Surrogate-model predictions

[surrogate r²SCAN+rVV10] cubic SrSe(100) covered by hexagonal SrCuAs(101̄0): work of separation = 0.7 J/m²
[surrogate r²SCAN+rVV10] P6/mmm Li3N(10-10) on Cmc21 HfGeTe4(010): work of separation = 0.4 J/m²
[surrogate r²SCAN+rVV10] Co(0001)–TiSi-terminated Ti₅Si₃(0001) interface (remark: this method has passed no lab check, and failed one on pairs that react): work of separation = 4.1 J/m²
[surrogate r²SCAN+rVV10] hexagonal LaZn₅(0001) covered by cubic Cu₃Au(111): work of separation = 3.1 J/m²
[surrogate r²SCAN+rVV10] cubic LiCl(100) covered by trigonal HfS₂(0001): work of separation = 0.2 J/m²
[surrogate r²SCAN+rVV10] cubic NiAl(110) covered by orthorhombic LaRh(001): work of separation = 2.5 J/m²
[surrogate r²SCAN+rVV10] cubic PbS(110) covered by rhombohedral KLaTe₂(101̄1): work of separation = 0.4 J/m²
[surrogate r²SCAN+rVV10] P6222 NbGe2(0001) on Pm-3m YZn(111): work of separation = 2.8 J/m²
[surrogate r²SCAN+rVV10] tetragonal Ti₂N(111) covered by orthorhombic SrSn(111): work of separation = 2.2 J/m²
[surrogate r²SCAN+rVV10] hcp Er(0001) covered by 413 MAX phase AlTi₄N₃(0001): work of separation = 3.3 J/m²
[surrogate r²SCAN+rVV10] P6/mmm ThNi2(10-10) on I4/m Nb5Se4(100): work of separation = 1.6 J/m²
[surrogate r²SCAN+rVV10] FeB-type ZrGe(001) covered by B2 NdCd(110): work of separation = 2.1 J/m²